ML estimates (not first-principles results)

Sn4Ge2Se3S3 (space group C2) by ML-r2SCAN and r2SCAN+rVV10 => optical dielectric constant 16
AgF6NiSm (space group P1) by ML-HSE => optical dielectric constant 2.5
F5FePb (space group Cmce) by ML-r²SCAN => electronic part of the relative permittivity at the r²SCAN level 3.1
Na2SnO2 (space group P212121) by ML-HSE => optical dielectric constant 3.7
MgCdTe2 (space group P-4m2) by ML-HSE => optical dielectric constant 5.9
C6H6N4O4 (space group Cc) by ML-HSE => optical dielectric constant 3.0
GaPSe (space group Pm) by ML-r²SCAN => electronic part of the relative permittivity at the r²SCAN level 6.7
HgCdO2 (space group Pna21) by ML-HSE => optical dielectric constant 5.1